Ag2 Mg5 Sr1 in Immm / ML-r2SCAN / G: 17 GPa
BaAu3Zn2 in Pc / ML-r2SCAN / G: 19 GPa
Ag1 Au1 B2 Be4 Li8 S20 Si4 in I-4 / ML-r2SCAN / G: 31 GPa
Ca4 Ga6 O13 in I-43m / ML-r2SCAN / G: 26 GPa
Ca1 Ge1 Si1 Sr4 in C2/c / ML-r2SCAN / G: 16 GPa
C11H14N2O in C2/c / ML-r2SCAN / G: 5 GPa
Ag2 Fe1 Ti1 Zn2 Zr3 in P1 / ML-r2SCAN / G: 38 GPa
Mo4 Nb5 V1 in P4/mmm / ML-r2SCAN / G: 62 GPa
Li3 S4 in C2 / ML-r²SCAN+rVV10 / G: 14 GPa
Ni1 Pt2 Sn6 in Immm / ML-r2SCAN / G: 31 GPa
Mo1 N8 Zr7 in P-6 / ML-r2SCAN / G: 158 GPa
Ge1 Nb1 in P6_3/mmc / ML-r2SCAN / G: 68 GPa